Crystal; Symmetry; Case; Functional; Remark; Formation energy with the Fermi level at midgap [eV]
Zn4Ta2O9; P-1; interstitial O, in the growth that favours it most; ML-r2SCAN with HSE06 band edges; further charges may be stable; 2.14